Formula & Symmetry & Case & Theory & Remark & Result \\
\hline
TaTbNd$_2$N$_4$ & C2/c, No. 15 & (20$\bar{1}$)-oriented surface & ML-r²SCAN & - & *CH$_3$ adsorption energy ΔE from r2SCAN 0.1 eV \\
AlAs0.5Sb0.5/In0.4375Ga0.5625As on InP(001) & - & - & ML-HSE06 with spin–orbit coupling & this method failed a lab check & conduction band offset ΔE$_c$ (positive if lower in AlAs$_{0.5}$Sb$_{0.5}$) -0.9 eV \\
ML HfSe$_2$ supported on Mo(110) & - & - & ML-r2SCAN+rVV10 & - & unrelaxed W$_{sep}$ 1.6 J/m^2 \\
ScIn3S6 & P21/m & at 300 K & ML-r²SCAN & - & phonon thermal conductivity of the isotopically pure crystal 1.2 W/m-K \\